Estimates from a network trained on simulations for possibly hypothetical materials (not first-principles results)

Calculations on Rb2Si9Ge15PdC2 (space group Pna21) with ML-HSE yield a high-frequency dielectric constant of 13.
Calculations on MgEr on diamond(001) with ML-r²SCAN yield a γ_int of 2.4 J m-2.
Calculations on the (100) surface of La6Y5Sc (space group Cmcm) with ML-RPBE yield a RPBE-calculated adsorption energy E_ads for COOH of -2.5 eV.
With ML-r²SCAN, we obtain for Ca24Zn7AuO32 (space group Cm) a predicted electronic band gap of 0.8 eV.
Calculations on K0.5Na0.5NbO3/Sr0.5Pb0.5Sn0.75Ti0.25O3 on NaSbO3(001) with an ML model of a dielectric-dependent hybrid+SOC (remark: this method failed a lab check) yield a conduction band lineup (second layer measured from the first layer) of 1.6 eV.
Calculations on Li2ZrAl2Sn3F18 (space group P-31c) with ML-HSE yield a high-frequency dielectric constant of 2.4.
With ML-HSE06+SOC, we obtain for the interface of InAs1−xSbx (x = 0.0625) with In0.3125Al0.25Ga0.4375Sb grown on GaAs0.1875Sb0.8125(001) (remark: this method failed a lab check) a conduction band lineup (second layer measured from the first layer) of 1.1 eV.
Calculations on K2UBr5 (space group Pnma) with ML-r²SCAN+U+rVV10 yield a hole mass of 28 m_e.
With ML-r²SCAN, we obtain for a neutral sulfur vacancy (VS) in Tb4N2S3 (space group C2/m) (S-rich regime) a ΔEf of 4.9 eV.
With ML-r²SCAN, we obtain for BeZnSiBiO6 (space group R3) a predicted electronic band gap of 0.3 eV.
With ML-r²SCAN with HSE06 band edges, we obtain for an oxygen vacancy (VO) in Al5SiO2N5 (space group P6_3mc) (in the growth limit that most favours this defect) (remark: further charges may be stable) a defect formation energy E^f for a mid-gap Fermi level of 1.5 eV.
Calculations on Rb8Zn3Ni3F20 (space group P1) with ML-HSE yield a predicted electronic band gap of 6.1 eV.
Calculations on an α-Ti3AlC2(0001)/tetragonal Pr2O2Te(101) stack with ML-r²SCAN+rVV10 with HSE06 band edges (remark: this method failed a lab check; 4f levels left out) yield an Ec − EF at the interface of 0.3 eV.
Calculations on Cu11As3 (space group Amm2) with ML-r²SCAN yield a bulk elastic modulus of 129 GPa.
Calculations on Sr9Ca6H25F5 (space group P-4m2) with ML-HSE yield a predicted electronic band gap of 3.9 eV.
Calculations on Mg2La on Si(110) with ML-r²SCAN with HSE06 band edges (remark: this method failed a lab check) yield an Ec − EF at the interface of 0.4 eV.